Output of a DFT surrogate for known or invented materials (not simulated directly):

tetragonal Al1 K1 Te2 (space group I-42d); ML-r2SCAN meta-GGA; hole eff. mass: 0.69 m_e
a-Hf0.5Zr0.26Si0.24Ox; ML-r2SCAN+rVV10 (remark: a learned potential made the glass); Young's modulus E: 121 GPa
Rb2BaSiO4 (space group C2/m); ML-r2SCAN meta-GGA; incompressibility: 49.5 GPa
triclinic Ca1 Hf4 Ni3 O12 (space group P1); ML-r2SCAN+U and HSE06; ε∞: 4.23
Zr2Nb5Pb (space group P4/mmm); ML-r2SCAN meta-GGA; predicted electronic band gap: 0.00 eV
trigonal At2 Ca2 Te1 (space group P-3m1); ML-r2SCAN+rVV10; G-modulus: 10.9 GPa
trigonal Nb4 O15 Sr5 (space group P-3m1); ML-HSE06 hybrid DFT; predicted electronic band gap: 4.10 eV
NaSi2N3 (space group Cmc21), Mo on N's site; ML-r2SCAN with HSE06 band edges (remark: further charges may be stable); ε(0/-) − Ev: 3.72 eV
monoclinic I8 K2 Sr3 (space group C2/m); ML-HSE06 hybrid DFT; predicted electronic band gap: 5.08 eV
a-Te0.81Sb0.1As0.09; ML-r2SCAN+D3 (remark: a learned potential made the glass); per-atom formation energy: 0.09 eV atom⁻¹
Pt3Sn(111) on Al-ended Nb2AlC(0001) (211 MAX structure); ML-r2SCAN+rVV10 (remark: this method failed a lab check); work of interfacial separation per unit area: 3.88 J/m^2
tetragonal Cu20 Mn3 Pt8 S1 (space group P4/m); ML-r2SCAN meta-GGA; G-modulus: 57 GPa
rhombohedral Ca6 Fe1 Mg6 O13 (0001) surface (space group R-3), from the bulk band edges; ML-r2SCAN meta-GGA; VBM depth below vacuum: 3.57 eV
SrTe (100) [Fm-3m]/BaTiO3 (110) [P4mm]; ML-r2SCAN+rVV10 (remark: this method failed a lab check); interface separation energy: 0.67 J/m^2
monoclinic C3H5NO3 (space group P21/c); ML-r2SCAN meta-GGA; orientation-averaged linear expansion coefficient α(300 K): 20.5 ×10⁻⁶ K⁻¹
a-HfO2–crystalline Ni3Nb interface; ML-r2SCAN meta-GGA (remark: a learned potential made the glass; this method failed a lab check); EWF: 4.17 eV
monoclinic ordered KSn0.5Si1.5As3 (space group C2/c), point defect V_Sn; ML-HSE06 hybrid DFT (remark: further charges may be stable); ε(+/0) − Ev: 0.28 eV
monoclinic Ca1 Cd1 F4 (space group P2/m); ML-HSE06 hybrid DFT; predicted electronic band gap: 6.46 eV
monoclinic Al5 Ba2 Cu9 Ga2 Rh3 (space group Cm), single Cu ↔ Rh site swap, charge: 0; ML-r2SCAN meta-GGA; total energy change on exchanging the positions of two nearby atoms: -0.05 eV
BiCoC3O3 (space group I41/amd), Ce on Bi's site; an ML model of the study of a defect (r2SCAN+rVV10, against HSE06's band edges) (remark: further charges may be stable); ΔEf of the defect at midgap under optimal growth conditions for its formation: 3.13 eV
tetragonal Cs1 Ga1 Se2 (space group I-42d); ML-r2SCANh; predicted electronic band gap: 3.19 eV
a-HfO2–largely disordered Ta3Ba interface, with 2 interfacial O atoms per nm²; ML-r2SCAN meta-GGA (remark: a learned potential made the glass); work of separation with slabs frozen at the interface geometry: 3.11 J/m^2
trigonal As1 Sb1 Se1 Te2 (space group P321), calculated at 300 K; ML-r2SCAN+rVV10; κL (isotopically pure): 1.10 W/mK
amorphous silicon strontium oxynitride (Si0.91Sr0.09O1.461N0.299); ML-r2SCAN meta-GGA (remark: a learned potential made the glass); per-atom formation energy: -2.58 eV atom⁻¹
K2Ag2HfS4 (space group C222); ML-r2SCAN+rVV10; electron effective mass: 0.42 m_e
Li3B3C20 (space group Pm-3n); ML-r2SCAN meta-GGA; hole eff. mass: 1.06 m_e
cubic Fe2 Ga1 Sc1 (110) surface (space group Fm-3m); ML-r2SCAN meta-GGA; adsorption energy of OOH calculated with the r²SCAN functional: 1.80 eV
orthorhombic ZrO(C2O4) (zirconyl oxalate) (space group Cccm); ML-r2SCAN meta-GGA (remark: without LO-TO splitting); ω_max(Γ): 1695 1/cm
rhombohedral Ag1 Ca1 S3 Y1 (space group R3), calculated at 300 K; ML-r2SCAN meta-GGA; κL (isotopically pure): 1.15 W/mK
Ti (0001)/PdCoO2 (01−12); ML-r2SCAN+rVV10 (remark: this method failed a lab check); work of interfacial separation per unit area: 5.10 J/m^2
orthorhombic AgVO3 (silver metavanadate) (space group Cmm2), antisite vanadium on the Ag sublattice; ML-r2SCAN with HSE06 band edges (remark: further charges may be stable); ε(+/0) − Ev: 2.36 eV
orthorhombic As1 In1 Te3 (space group Cmc21), migration of the Te vacancy, ion charge: 2, path: the easiest; ML-r2SCAN on a learned potential's paths; migration energy: 0.97 eV